# A fitted model's guesses for possibly hypothetical materials (not calculations)

ML-r²SCAN run on Sc in Fm-3m, dilute Ga solute finished: enthalpy of solution from the pure element = -1.29 eV